Sr6TiGe2O12 (C2/c, No. 15), (1 0 0)-oriented surface by ML-r2SCAN -> surface energy γ 0.89 J/m2
Mg2OsAg3 (R-3m, No. 166), (10-14)-oriented surface by ML-r2SCAN -> surface energy γ 1.18 J/m2
gadolinium oxynitrate (GdO(NO3)) (Cmme, No. 67), (1 0 0)-oriented surface by ML-r²SCAN+rVV10 -> surface energy γ 0.37 J/m2
Ba2MnSeO6 (Fm-3m, No. 225), (2 1 1)-oriented surface by ML-r²SCAN+U -> surface energy γ 0.88 J/m2
CdS2 (Pa-3, No. 205), (1 1 0)-oriented surface by ML-r2SCAN -> surface energy γ 0.50 J/m2
La3CoBi (I4/mcm, No. 140), (1 0 1)-oriented surface by ML-r²SCAN+rVV10 -> surface energy γ 0.87 J/m2
Mg7CdTe8 (P6_3/m, No. 176), (11-22)-oriented surface by ML-r²SCAN+rVV10 -> surface energy γ 0.46 J/m2
CuTe5 (Cmcm), (110) surface by ML-r²SCAN+rVV10 -> surface energy γ 0.28 J/m2
Zr3Zn2Mo12N9 (I4mm, No. 107), (1 1 6)-oriented surface by ML-r2SCAN -> surface energy γ 2.23 J/m2
C9H13Ga (P-1, No. 2), (0 1 0)-oriented surface by ML-r2SCAN -> surface energy γ 0.03 J/m2
CoRhSn4 (P4/mmm, No. 123), (1 0 0)-oriented surface by ML-r2SCAN -> surface energy γ 0.91 J/m2
TcBe22 (Fd-3m), (111) surface by ML-r2SCAN -> surface energy γ 2.30 J/m2
Ti2Si (P63/mmc), (10-13) surface by ML-r2SCAN -> surface energy γ 2.17 J/m2
Na2Pt3Pb5 (Cmc2_1, No. 36), (1 3 0)-oriented surface by ML-r2SCAN -> surface energy γ 0.52 J/m2
Cu2GaTe3 (Imm2, No. 44), (0 5 1)-oriented surface by ML-r2SCAN -> surface energy γ 0.41 J/m2
Cs3TaSb8 (C2, No. 5), (1 0 -1)-oriented surface by ML-r²SCAN+rVV10 -> surface energy γ 0.18 J/m2
MgNb4Zn3PN3 (P2/m), (121) surface by ML-r2SCAN -> surface energy γ 1.29 J/m2
C7H9NO4S (P-1, No. 2), (0 0 1)-oriented surface by ML-r2SCAN -> surface energy γ 0.09 J/m2
BaSiSe3 (P2/c, No. 13), (1 0 0)-oriented surface by ML-r2SCAN -> surface energy γ 0.24 J/m2
Y4AlSe2 (Cmcm, No. 63), (1 0 0)-oriented surface by ML-r2SCAN -> surface energy γ 1.04 J/m2
CaPbBi2Te5 (P3m1, No. 156), (11-20)-oriented surface by ML-r2SCAN -> surface energy γ 0.42 J/m2
Ir3Ga2 (P4/mbm, No. 127), (2 1 1)-oriented surface by ML-r2SCAN -> surface energy γ 1.69 J/m2
Sr5O2(PO4)2 (P42_12, No. 90), (1 0 0)-oriented surface by ML-r2SCAN -> surface energy γ 0.82 J/m2
ScV2N3 (P63/mcm), (10-11) surface by ML-r2SCAN -> surface energy γ 2.10 J/m2
La6In3Cu3Au3Se4 (Fm-3m, No. 225), (1 1 0)-oriented surface by ML-r2SCAN -> surface energy γ 0.84 J/m2
Pr2Zn4PbSe3S2 (R3m, No. 160), (11-20)-oriented surface by ML-PBEsol -> surface energy γ 0.60 J/m2
Ca3Tl7Bi16 (P-43n, No. 218), (1 1 1)-oriented surface by ML-r2SCAN -> surface energy γ 0.32 J/m2
SbMgHg2 (Fm-3m), (111) surface by ML-r2SCAN -> surface energy γ 0.27 J/m2
BaHfSe3 (P2_1/c, No. 14), (1 0 -1)-oriented surface by ML-r2SCAN -> surface energy γ 0.39 J/m2
CaFe2GeN4 (I-42m, No. 121), (1 0 3)-oriented surface by ML-r2SCAN -> surface energy γ 1.52 J/m2
Zn12Pd2PtRh9 (Pmmm, No. 47), (1 1 0)-oriented surface by ML-r2SCAN -> surface energy γ 1.73 J/m2
antiperovskite Rb3OBr, (2 2 1)-oriented surface by ML-r2SCAN -> surface energy γ 0.24 J/m2